ZnBeGe2As4 [I-4], Ga on Ge's site, in the growth that favours it most by ML-r2SCAN+rVV10 with HSE06 band edges (remark: further charges may be stable) -> formation energy with Fermi level at valence band top (charge 0) 0.44 eV